ML-r²SCAN predicts that Pr2Mg6Pd3 (space group P-62m) has an E_f of -0.44 eV/atom.
ML-rev-vdW-DF2 gives V16TeSe15 (space group Fmm2) an E_f of -0.69 eV/atom.
ML-r²SCAN gives Pd2Y5Te (space group I4/mcm, tetragonal) an E_f of -0.86 eV/atom.
ML-r²SCAN gives Rh2SnNi14TaS20 (space group P-1, triclinic) an E_f of -0.54 eV/atom.